Properties predicted by machine learning for known or invented materials (not calculations)

Compound; Symmetry; Case; Theory; Remark; Result
SrZr0.75Hf0.25O3/strontium stannate heterojunction on BiScO3(001); -; -; an ML model of a dielectric-dependent hybrid + SOC; this method failed a lab check; hole barrier from the first layer into the second layer 0.15 eV
UNi2Rb2Te4; P-1, triclinic; -; ML-r2SCAN+rVV10; -; modulus of rigidity 14.8 GPa
Hf5ScN6; C2/m, monoclinic; neutral V_N, N-rich regime; ML-r²SCAN; -; formation enthalpy 3.76 eV
amorphous P55Al45 oxide; -; -; ML-r2SCAN+rVV10; a learned potential made the glass; E_form -2.74 eV/atom
1L WSSe (S side down)/hafnium ditelluride interface; -; -; ML-r2SCAN+rVV10 with HSE06 band edges; this method failed a lab check; φBn 0.84 eV
TaAsO4; C2/m, monoclinic; H_i; an ML model of the study of a defect (r2SCAN, against HSE06's band edges); further charges may be stable; E_form (mid-gap Fermi level, growth conditions favoring the defect) 0.51 eV
PdGaNbLaN3; P4/nmm, tetragonal; -; ML-r²SCAN; -; bulk modulus B 172 GPa
Fm-3m NaBr(100) on P-62m CaAgP(10-10); -; -; ML-r2SCAN+rVV10; this method failed a lab check; W_sep 0.63 J/m²
silicon(100)/RbErS2(0001) heterointerface; -; -; ML-r2SCAN+rVV10 with HSE06 band edges; 4f levels left out; hole barrier from the film into the substrate 0.03 eV
SrNiHf2O6; Cmcm; -; ML-r²SCAN; -; bulk modulus B 153 GPa
MgNbHf; Amm2, orthorhombic; -; ML-r²SCAN; -; Drude plasma frequency 2.77 eV
AuMnS2(0001) surface; R-3m, rhombohedral; -; ML-r2SCAN+rVV10; -; WF 5.28 eV
Ga12Pd6Ba(0001) surface; R-3m, rhombohedral; -; ML-RPBE; -; RPBE ΔE_ads(*C) 3.44 eV
glassy Ge0.35Si0.19Se0.46; -; -; an ML model of a learned potential; -; ρ_mass 4.02 g/cc
DyIrTe; F-43m; (210) surface; ML-r2SCAN+rVV10; -; surface energy 1.39 J/m²
RhPt5MoAl4Sc; I4/mmm, tetragonal; -; ML-r²SCAN; -; bulk modulus B 207 GPa